Machine-learning estimates, not calculations

{"formula": "orthorhombic Zr2Se(010)/orthorhombic CoGe2(110) stack", "xc": "ML-estimated r2SCAN+rVV10", "work of separation W_sep [J/m2]": 3.03}
{"formula": "tetragonal MoO2(100)/cubic PtAl(110) stack", "xc": "ML-estimated r2SCAN+rVV10", "work of separation W_sep [J/m2]": 1.93}